{"compound": "copper zinc germanium sulfide", "space_group": "I-42m", "system": "Cu_Zn + Zn_Cu antisite pair, charge: 0", "method": "ML-r2SCAN meta-GGA", "formation energy of a close antisite pair [eV]": 0.18}
{"compound": "ZrIr2/β-Ga2O3(100) stack", "method": "ML-r2SCAN with HSE06 band edges", "remark": "this method failed a lab check", "Schottky barrier height for electrons [eV]": 0.28}
{"compound": "Er3Si5/c-BN(001) stack", "method": "ML-r2SCAN with HSE06 band edges", "remark": "this method failed a lab check; 4f levels left out", "Schottky barrier height for electrons [eV]": 3.35}
{"compound": "RbK2LaN2O8", "space_group": "P-3m1", "system": "(01-12) slab, from the bulk band edges", "method": "ML-HSE06 hybrid DFT", "valence band maximum below the vacuum level [eV]": 6.31}
{"compound": "SrYbYMg6CdF22", "space_group": "P-1", "method": "ML-HSE06 hybrid DFT", "predicted band gap [eV]": 6.12}
{"compound": "HfH2Te", "space_group": "R3m", "method": "ML-r2SCAN+rVV10", "predicted band gap [eV]": 0.47}
{"compound": "amorphous Si66Sc21Y13 at 2.812 g/cm³", "method": "ML-r2SCAN+rVV10", "remark": "a learned potential made the glass", "energy of formation from the elements [eV atom⁻¹]": -0.23}
{"compound": "amorphous (La2O3)0.282(HfO2)0.473(Al2O3)0.183(Ta2O5)0.061", "method": "ML-r2SCAN+rVV10", "remark": "a learned potential made the glass", "energy of formation from the elements [eV atom⁻¹]": -3.59}
{"compound": "lanthanum orthotellurate", "space_group": "P2/c", "method": "ML-r2SCAN+U", "CBM effective mass [m_0]": 0.87}
{"compound": "C10H9NO3S", "space_group": "P-1", "system": "temperature: 300", "method": "ML-r2SCAN meta-GGA", "directionally averaged lattice thermal conductivity κ_l at room temperature for a monoisotopic composition (Peierls–Boltzmann equation, r2SCAN) [W/(m K)]": 1.49}
{"compound": "amorphous Al0.74Zr0.17Si0.09O0.65N0.65", "method": "ML-r2SCAN+rVV10", "remark": "a learned potential made the glass", "volumetric mass density [g/cm³]": 3.63}
{"compound": "Sr2LaCoO5", "space_group": "P4/nmm", "method": "ML-r2SCAN+U", "bulk modulus B_0 [GPa]": 117}
{"compound": "P4/nmm LaOF(101) on R-3m Ba3P2O8(0001)", "method": "ML-r2SCAN+rVV10", "remark": "this method failed a lab check", "ideal work of separation (W_sep) [J/m²]": 0.45}
{"compound": "BaAlGeH", "space_group": "P3m1", "method": "ML-r2SCAN meta-GGA", "modulus of rigidity [GPa]": 40.1}
{"compound": "amorphous Ca0.6Zr0.4O1.02N0.25 on 4H-SiC", "method": "ML-r2SCAN with hybrid band edges", "remark": "a learned potential made the glass; this method failed a lab check", "electron barrier height [eV]": -0.19}
{"compound": "CdSiSb2", "space_group": "I-42d", "system": "diffusion of interstitial Cd, ion charge: 1, path: the easiest", "method": "ML-HSE06 on a learned potential's paths", "E_mig [eV]": 0.29}
{"compound": "Pt3Hf on amorphous HfO2 with 4.5 O/nm² between them", "method": "ML-r2SCAN meta-GGA", "remark": "a learned potential made the glass", "rigid work of separation [J/m²]": 3.92}
{"compound": "Ca9Eu2O12", "space_group": "Cmcm", "system": "(0 0 1) slab", "method": "ML-r2SCAN meta-GGA", "surface energy γ [J/m²]": 0.78}
{"compound": "melt-quenched amorphous Si0.87Hf0.13O1.714N0.19", "method": "ML-r2SCAN+rVV10", "remark": "a learned potential made the glass", "tensile modulus [GPa]": 83}
{"compound": "Pt(111) on a TiO2(100) (rutile structure) substrate", "method": "ML-r2SCAN+rVV10 with HSE06 band edges", "Schottky barrier height for electrons [eV]": 0.58}
{"compound": "Mg5CdTe5Se", "space_group": "R-3m", "method": "ML-HSE06 hybrid DFT", "electronic contribution to the dielectric constant": 7.73}
{"compound": "ZrAlIn3F8", "space_group": "Fm-3m", "system": "(111) surface", "method": "ML-r2SCAN meta-GGA", "surface energy γ [J/m²]": 0.15}
{"compound": "Fm-3m LiF(100) on P-421m BaTe3(100)", "method": "ML-r2SCAN+rVV10", "remark": "this method failed a lab check", "ideal work of separation (W_sep) [J/m²]": 0.15}
{"compound": "tetragonal NbP(001)/rock-salt KF(100)", "method": "ML-r2SCAN+rVV10 with HSE06 band edges", "remark": "this method failed a lab check", "Schottky barrier height for electrons [eV]": 0.98}
{"compound": "H17C13NO", "space_group": "R-3m", "method": "ML-r2SCAN+rVV10", "CBM effective mass [m_0]": 4.2}
{"compound": "cubic PbTe(100) deposited on cubic Nb3Sn(100), fit 2", "method": "ML-r2SCAN+rVV10", "remark": "this method failed a lab check", "ideal work of separation (W_sep) [J/m²]": 1.97}
{"compound": "In0.375Al0.625As0.6875P0.3125/In0.4375Al0.5625As0.5P0.5 on a (001) In0.125Al0.875As substrate", "method": "ML-HSE06 + SOC", "remark": "this method failed a lab check", "hole barrier from In0.375Al0.625As0.6875P0.3125 into In0.4375Al0.5625As0.5P0.5 [eV]": 0.09}
{"compound": "monoclinic CuAl(001) deposited on rhombohedral NaTmS2(0001)", "method": "ML-r2SCAN+rVV10", "remark": "this method failed a lab check", "ideal work of separation (W_sep) [J/m²]": 0.71}
{"compound": "amorphous (Y2O3)0.235(SiO2)0.395(BaO)0.272(SrO)0.099", "method": "ML-r2SCAN with HSE06's shift", "remark": "a learned potential made the glass; this method failed a lab check", "predicted E_g (Tauc) [eV]": 5.65}
{"compound": "bilayer V2PdS6", "method": "ML-r2SCAN+rVV10", "remark": "this method failed a lab check", "work of adhesion (W_ad) [J/m²]": 0.368}
{"compound": "cubic TmAu(110)/tetragonal ZnSnP2(110)", "method": "ML-r2SCAN+rVV10 with HSE06 band edges", "remark": "this method failed a lab check; 4f levels left out", "Schottky barrier height for electrons [eV]": 0.71}
{"compound": "Ba2TaN3", "space_group": "Cmcm", "method": "ML-r2SCAN meta-GGA", "predicted band gap [eV]": 1.65}